{"formula": "CaAgSb", "sg": "P-62m", "case": "(10-11) surface", "xc": "ML-DFT-r2SCAN", "work function Φ [eV]": 3.3}
{"formula": "monoclinic Li2La3GaO7", "sg": "C2/c", "case": "temperature: 300 K", "xc": "ML-DFT-r2SCAN", "phonon thermal conductivity of the isotopically pure crystal [W m-1 K-1]": 2.1}